Q: What does ML-DFT (r2SCAN) give for Rh2Si on InAlAs2(110)?
A: The interface energy per unit area is 0.87 J m⁻².

Task: estimate the ML-DFT (r2SCAN) result for Zr3Ir on InP(001).
Answer: interface energy per unit area -0.91 J m⁻²